Approximate values from a learned model for materials that may not exist (not simulated directly):

| crystal | space group | system | method | remark | result |
|---|---|---|---|---|---|
| Al7BiFe8O24 (011) | P-1 | - | ML-DFT (r2SCAN) | - | E_surf 1.17 J/m^2 |
| amorphous Sb35Ge30S35 | - | - | ML-r2SCAN+rVV10 | a learned potential made the glass | energy of formation -0.05 eV/atom |
| Hf3Si2(100)/ZnGa2O4(100) Schottky contact | - | - | ML-r2SCAN+rVV10 with HSE06 band edges | this method failed a lab check | n-SBH 0.42 eV |
| TaCrSrBaO6 | C2/c | neutral strontium vacancy defect (VSr), at the Sr-rich extreme | ML-r2SCAN+rVV10 | - | formation enthalpy 7.80 eV |
| film of crystalline Hf3ScN4 on a-Al2O3, with 7 interfacial O atoms per nm² | - | - | ML-DFT (r2SCAN) | a learned potential made the glass | work of adhesion Wad for rigid separation 4.58 J/m^2 |
| glassy HfSbTeSe (atomic ratio Hf:Sb:Te:Se = 28:24:37:11) | - | - | ML-r2SCAN+rVV10 | a learned potential made the glass | mass density 7.55 g cm⁻³ |
| Mg3CrN3 | Cmcm | (010) surface | ML-DFT (r2SCAN) | - | E_vac − E_VBM 3.33 eV |
| NiSr2TeAs2O9 | I4/m | - | ML-GW (G0W0@r2SCAN) | - | predicted bandgap 3.88 eV |
| CeSe2O6 | P21/c | for T = 300 K | ML-DFT (r2SCAN) | - | isotopically pure lattice thermal conductivity 2.00 W m⁻¹ K⁻¹ |
| Ag2CuMg2 | P4/mbm | - | ML-DFT (r2SCAN) | - | plasma energy ħω_p 6.82 eV |
| Al4SnMg | C2/m | - | ML-DFT (r2SCAN) | - | predicted bandgap 0.00 eV |
| Fe2Mn3O8 (100) | C2/m | - | ML-DFT (r2SCAN) | - | E_surf 0.71 J/m^2 |